Approximate values from a learned model for real and hypothetical materials

According to ML-r2SCAN shifted to the HSE06 gap, InTl2Al2MgF17 in I-4 has a direct absorption onset at α = 10 μm⁻¹ of 5.67 eV.
At the ML-r2SCAN+rVV10 shifted to the HSE06 gap level, InTl2RbCl6 in R3 shows a direct absorption onset at α = 10 μm⁻¹ of 4.88 eV.
According to ML-r2SCAN shifted to the HSE06 gap, TiBa2O4 in Pbam has a direct absorption onset at α = 10 μm⁻¹ of 5.06 eV.
At the ML-r2SCAN+rVV10 shifted to the HSE06 gap level, SrCaNI in P-3 shows a direct absorption onset at α = 10 μm⁻¹ of 3.68 eV.
According to ML-r2SCAN+rVV10 shifted to the HSE06 gap, C38H32As2 in C2 has a direct absorption onset at α = 10 μm⁻¹ of 4.61 eV.
At the ML-r2SCAN shifted to the HSE06 gap level, Y3GdO4Cl4 in P4mm shows a direct absorption onset at α = 10 μm⁻¹ of 7.06 eV.
At the ML-r2SCAN+rVV10 shifted to the HSE06 gap level, Cd2CaFr2S4 in C2/m shows a direct absorption onset at α = 10 μm⁻¹ of 4.00 eV.
According to ML-r2SCAN shifted to the HSE06 gap+SOC, RbCs4Cl5 in Immm has a direct absorption onset at α = 10 μm⁻¹ of 6.74 eV.
At the ML-r2SCAN+rVV10 shifted to the HSE06 gap level, LaHCl2 in R3m shows a direct absorption onset at α = 10 μm⁻¹ of 5.59 eV.
According to ML-r2SCAN+U shifted to the HSE06 gap, CoLaB5O10 in P21/c has a direct absorption onset at α = 10 μm⁻¹ of 7.13 eV.
According to ML-r2SCAN shifted to the HSE06 gap, Cr2Ta2Sr2O13 in P21/m has a direct absorption onset at α = 10 μm⁻¹ of 4.17 eV.
At the ML-r2SCAN shifted to the HSE06 gap+SOC level, BiCaF5 in Pbcm shows a direct absorption onset at α = 10 μm⁻¹ of 6.51 eV.